Estimates from a network trained on simulations for materials that may not exist:

Task: estimate the ML-r2SCAN, quasi-harmonic to first order result for Ti2RuRh (P4/mmm).
Answer: α$_V$/3 at 300 K (r2SCAN) 8 ppm/°C

Q: What does ML-r2SCAN+rVV10 give for C$_{28}$H$_{28}$N$_2$O$_4$ (P$\bar{1}$, triclinic)?
A: The hole eff. mass is 9 m₀.

Q: What does ML-HSE06, on the structure from r2SCAN+U give for LiVPO4 (Pnma)?
A: The electronic part of the relative permittivity (ε$_{el}$) is 3.0.

Task: estimate the ML model of the study of a defect (r2SCAN, against HSE06's band edges) result for Zr at the Nd position (Zr$_{Nd}$) in Nd$_2$Ti$_3$O$_9$ (Cm, monoclinic) (remark: further charges may be stable).
Answer: E$_f$(defect) at E$_F$ = (E$_V$ + E$_C$)/2 for the most favorable chemical potentials -0.7 eV